Machine-learning estimates, not calculations

A pair made of F incorporated on the S sublattice and Ga incorporated on the S sublattice in 2H-MoS2 in P6_3/mmc was studied in surrogate HSE06 hybrid DFT (remark: shallow levels aren't counted), where its transition level ε(0/+1) measured from the VBM equals 0.25 eV.

Hf on In's site next to K on In's site in bixbyite In2O3 in Ia-3 was studied in surrogate HSE06 hybrid DFT (remark: shallow levels aren't counted), where its transition level ε(0/+1) measured down from the CBM equals 2.01 eV.

Within estimated r2SCAN meta-GGA, Al_i migration in Ga2O3 in C2/m (β-phase, singly positive) is found to have a migration barrier of 1.33 eV.

Within ML-r2SCAN meta-GGA, the C–vacancy pair moving on the Ga sublattice in GaSb (doubly negative) is found to have a migration barrier of 2.25 eV.